These calculated values have been blurred a little, so none is exact

wurtzite GaN (P63mc), extra Ga atom between lattice sites directly beside Fe on the Ga sublattice; approximate HSE06 (remark: Fe_Ga–Ga_i(+3) has rearranged away from the named sites; Fe_Ga–Ga_i(+2) has rearranged away from the named sites); thermodynamic +3/+2 level above the valence band: 0.42 eV
silicon, In in place of one Si atom next to a Ni interstitial; approximate HSE06; +1/0 charge-state transition energy above the VBM: 0.08 eV
β-Si3N4, C on Si's site next to Ge on Si's site; approximate HSE06; energy of the 0/-1 transition above the valence band top: 4 eV
cubic Y2O3, O_i-O_i pair; approximate HSE06; transition level above valence band (+1/0): 0.55 eV
m-HfO2, nearest-neighbour configuration of substitutional Ta on the Hf site and one H atom in an interstitial position; approximate HSE06; energy of the 0/-1 transition above the valence band top: 5.32 eV
alpha-Al2O3, Ge on Al's site next to interstitial H; approximate HSE06; transition level above valence band (0/-1): 5.78 eV
diamond-cubic Ge (Fd-3m), substitutional Si on the Ge sublattice paired with a H interstitial; approximate HSE06; ε(+1/-1) above the valence band maximum: 0.61 eV
HfZrO4 (Pc), extra, interstitial O atom beside W on the Hf site, an ordered alloy; approximate HSE06 (remark: W_Hf–O_i(-5) may not be converged; some electrons of W_Hf–O_i(-5) may be the host's own; W_Hf–O_i(-6) may not be converged; some electrons of W_Hf–O_i(-6) may be the host's own); ε(-5/-6) above the valence band maximum: 5.99 eV